Estimates only: a machine-learned model predicted what each named method would give, and no value below is a calculation or measurement. Some random noise has been added.

For the Sb(0001)/NiSi(011) interface with 12.1 atoms/nm² of Si (remark: not checked against measurements), the interfacial work of separation (both surfaces relaxed, impurity retained by the one that binds it more strongly) at the surrogate r2SCAN level of theory is 0.1 J/m2.
The surrogate r2SCAN dopant segregation energy for one vanadium atom in an interstitial position at the interface of YCu5 on Si(001) (remark: an idealized interface) is -2.13 eV.
Note that the surrogate HSE06 binding energy (positive if they attract) (between neutral defects) for a palladium-on-titanium substitution adjacent to a nickel-on-titanium substitution (Pd_{Ti}–Ni_{Ti}) in rutile (TiO2) is 0.87 eV.
For the relaxed film-substrate work of separation of the Pd(111)/Al-terminated LiAlO2(101) boundary decorated with 3/4 ML of O (remark: this method failed a lab check: a work of adhesion's change between two substrates), surrogate r²SCAN+rVV10 yields about 0.9 J/m2.
Surrogate HSE06 puts the binding energy of the complex (neutral defects, positive means attraction) for Cd substituting for Zn adjacent to a missing O atom in InGaZnO4 (IGZO) (No. 10, long-range-ordered alloy) at 0.1 eV.
